Approximate values from a learned model for real and hypothetical materials (not calculations).

ML-r²SCAN run on tetragonal Co₂RhSi (space group P4mm) finished: elastic constant C44 = 128.3 GPa
ML-r²SCAN run on Y2Co3Pt5 (space group Ibam) finished: elastic constant C44 = 56.6 GPa
ML-r²SCAN run on monoclinic Pd₈Si₂Zr (space group C2/m) finished: elastic constant C44 = 60.9 GPa
ML-r²SCAN+U run on orthorhombic Zn₃(AsO₄)₂ (space group Cmce) finished: elastic constant C44 = 46.6 GPa
ML-r²SCAN run on tetragonal SrMoRhSn₂ (space group I-4m2) finished: elastic constant C44 = 32.7 GPa
ML-r²SCAN+U run on Mn2NdGaO6 (space group P1) finished: elastic constant C44 = 80.3 GPa
ML-r²SCAN run on triclinic Ca₆Mg₆InAgPtRh (space group P1) finished: elastic constant C44 = 23.8 GPa
ML-r²SCAN run on cubic Co₂NiSi (space group Fm-3m) finished: elastic constant C44 = 146.8 GPa
ML-r²SCAN run on tetragonal Zn₃GaPd₁₆Au₁₆ (space group P4/mmm) finished: elastic constant C44 = 60.4 GPa
ML-r²SCAN run on Lu15Zr2C4N14 (space group P-43n) finished: elastic constant C44 = 121.5 GPa
ML-r²SCAN run on cubic Zr₃AlC (space group Pm-3m) finished: elastic constant C44 = 72.2 GPa
ML-r²SCAN run on Y3CuCo (space group P-6m2) finished: elastic constant C44 = 17.9 GPa
ML-r²SCAN run on Au4AgGa3 (space group C222) finished: elastic constant C44 = 22.0 GPa
ML-r²SCAN run on tetragonal Cr₅Co₂P (space group I4/mcm) finished: elastic constant C44 = 110.0 GPa
ML-r²SCAN run on Ba2Pt3Ga4Sn (space group P-4m2) finished: elastic constant C44 = 29.8 GPa
ML-r²SCAN+rVV10 run on triclinic C₂₈H₂₄CoN₁₈ (space group P-1) finished: elastic constant C44 = 6.5 GPa
ML-r²SCAN run on rhombohedral Dy₃Al₄Ga₆Ge₂₄ (space group R3m) finished: elastic constant C44 = 42.8 GPa
ML-r²SCAN+rVV10 run on monoclinic ordered Sr₀.₂Ca₀.₈Se (space group C2/m) finished: elastic constant C44 = 40.6 GPa
ML-r²SCAN run on tetragonal Sc₃CoRu₂ (space group P4/mmm) finished: elastic constant C44 = 48.2 GPa
ML-r²SCAN run on monoclinic Ca₄Sc₅AlRh₂ (space group P2₁/c) finished: elastic constant C44 = 21.4 GPa
ML-r²SCAN run on monoclinic ordered Zr₀.₅Ti₀.₅Mn₂ (space group C2/m) finished: elastic constant C44 = 79.8 GPa
ML-r²SCAN run on ZrCo4Zn2 (space group P42/mnm) finished: elastic constant C44 = 63.7 GPa
ML-r²SCAN+U run on monoclinic CoSbTeO₆ (space group C2) finished: elastic constant C44 = 52.8 GPa
ML-r²SCAN run on tetragonal La₂AuGa₄Ge₂ (space group I4/mmm) finished: elastic constant C44 = 36.3 GPa